Machine-learning estimates, not calculations

Calculations on the Ge(Zr)-W(Zr) associate in monoclinic ZrO₂ in P2₁/c with surrogate DFT-HSE06 yield an Eb (Fermi level in the middle of the gap, positive = bound) of 0.47 eV.
Calculations on the Ti(Ga)-Beᵢ associate in wurtzite GaN in P6₃mc with ML-DFT-HSE06 (remark: shallow levels aren't counted) yield a charge-state transition level (2+/+) referenced to the VBM of 2.88 eV.
With ML-predicted DFT-HSE06, we obtain for the Re(Al)-Si(Al) associate in theta-Al₂O₃ (remark: shallow levels aren't counted) a charge-state transition level (+/0) referenced to the VBM of 4.89 eV.
With estimated DFT-HSE06, we obtain for the Sn(Ge)-Beᵢ associate in diamond-cubic Ge an Eb (Fermi level in the middle of the gap, positive = bound) of 0.14 eV.
With ML-predicted DFT-HSE06, we obtain for the Mo(Zn)-Ti(Zn) associate in wurtzite ZnO (remark: shallow levels aren't counted) a charge-state transition level (4+/3+) referenced to the VBM of 0.99 eV.
Calculations on the Cd(Si)-Sb(Si) associate in α-quartz SiO₂ in P3₂21 with estimated DFT-HSE06 yield an Eb (Fermi level at the conduction band minimum, positive = bound) of -1.12 eV.
With surrogate DFT-r2SCAN, we obtain for vacancy-assisted diffusion of substitutional hydrogen on silicon sites in diamond-cubic Si in Fd3̄m (-1 charge state) a migration barrier of 1.89 eV.
Calculations on the Fe(La)-Si(Al) associate in rhombohedral AlLaO₃ with ML-DFT-HSE06 yield an Eb ((Fe(La)–Si(Al))²⁺ from Fe(La)⁺ + Si(Al)⁺, positive = bound) of 0.03 eV.